Estimated by a model fitted to DFT

{"compound": "diamond cubic Si", "space_group": "Fd-3m, cubic", "system": "arsenic–chlorine complex (As_{Si}–Cl_{Si})", "method": "ML-predicted HSE06", "pair binding energy for (As_{Si}–Cl_{Si})^{+} from As_{Si}^{+} + Cl_{Si}^{0} (energy released on pairing) [eV]": 1.15}
{"compound": "theta-Al2O3", "system": "nitrogen–sodium complex (N_{O}–Na_{Al})", "method": "ML-estimated HSE06", "pair binding energy for (N_{O}–Na_{Al})^{2-} from N_{O}^{0} + Na_{Al}^{2-} (energy released on pairing) [eV]": 0.02}